ML-DD-RSH-CAM gives an O vacancy (VO) in MnO2N2 [No. 166] (remark: further charges may be stable) an E(0/−1) - E_VBM of 3.5 eV.